Estimates, from a fitted model

Dy2Ti2Se7 is associated with an ML-estimated elastic constant C11 of 130 GPa.

YFPr3Ge is associated with an ML-estimated elastic constant C11 of 100 GPa.